{"formula": "Pt host with Zn solute at T = 550 K", "xc": "ML-DFT (r2SCAN)", "Gibbs energy of GB segregation [eV]": 0.01}
{"formula": "Al host with B solute at T = 800 K", "xc": "ML-DFT (r2SCAN)", "Gibbs energy of GB segregation [eV]": -0.77}
{"formula": "Ni host with Sb solute at T = 500 K", "xc": "ML-DFT (r2SCAN)", "Gibbs energy of GB segregation [eV]": -0.75}
{"formula": "Rh host with O solute at T = 750 K", "xc": "ML-DFT (r2SCAN)", "Gibbs energy of GB segregation [eV]": -1.14}
{"formula": "Al host with Tc solute at T = 650 K", "xc": "ML-DFT (r2SCAN)", "Gibbs energy of GB segregation [eV]": -0.27}
{"formula": "W host with Re solute at T = 900 K", "xc": "ML-DFT (r2SCAN)", "Gibbs energy of GB segregation [eV]": -0.53}
{"formula": "Ru host with As solute at T = 500 K", "xc": "ML-DFT (r2SCAN)", "Gibbs energy of GB segregation [eV]": -0.97}
{"formula": "Cd in Cu at 900 K", "xc": "ML-DFT (r2SCAN)", "Gibbs energy of GB segregation [eV]": -0.49}
{"formula": "Ru host with O solute at T = 750 K", "xc": "ML-DFT (r2SCAN)", "Gibbs energy of GB segregation [eV]": -1.43}
{"formula": "Ni host with N solute at T = 550 K", "xc": "ML-DFT (r2SCAN)", "Gibbs energy of GB segregation [eV]": -0.87}
{"formula": "Al host with La solute at T = 800 K", "xc": "ML-DFT (r2SCAN)", "Gibbs energy of GB segregation [eV]": -1.79}
{"formula": "Cu host with F solute at T = 700 K", "xc": "ML-DFT (r2SCAN)", "Gibbs energy of GB segregation [eV]": -0.92}
{"formula": "Pd host with Se solute at T = 600 K", "xc": "ML-DFT (r2SCAN)", "Gibbs energy of GB segregation [eV]": -0.73}
{"formula": "Ti host with Ba solute at T = 750 K", "xc": "ML-DFT (r2SCAN)", "Gibbs energy of GB segregation [eV]": -0.59}
{"formula": "Pt host with Sr solute at T = 850 K", "xc": "ML-DFT (r2SCAN)", "Gibbs energy of GB segregation [eV]": -1.45}
{"formula": "Ti host with Hf solute at T = 450 K", "xc": "ML-DFT (r2SCAN)", "Gibbs energy of GB segregation [eV]": -0.15}
{"formula": "Sn in Ta at 750 K", "xc": "ML-DFT (r2SCAN)", "Gibbs energy of GB segregation [eV]": -0.43}
{"formula": "Ir host with C solute at T = 650 K", "xc": "ML-DFT (r2SCAN)", "Gibbs energy of GB segregation [eV]": -1.20}
{"formula": "Al host with Cl solute at T = 400 K", "xc": "ML-DFT (r2SCAN)", "Gibbs energy of GB segregation [eV]": -1.40}
{"formula": "Ru host with Ir solute at T = 550 K", "xc": "ML-DFT (r2SCAN)", "Gibbs energy of GB segregation [eV]": -0.16}
{"formula": "Ca in Al at 400 K", "xc": "ML-DFT (r2SCAN)", "Gibbs energy of GB segregation [eV]": -1.14}
{"formula": "La in Ni at 800 K", "xc": "ML-DFT (r2SCAN)", "Gibbs energy of GB segregation [eV]": -2.19}
{"formula": "Br in Ta at 850 K", "xc": "ML-DFT (r2SCAN)", "Gibbs energy of GB segregation [eV]": -1.53}
{"formula": "In dissolved in Co (hcp) at 550 K", "xc": "ML-DFT (r2SCAN)", "Gibbs energy of GB segregation [eV]": -0.59}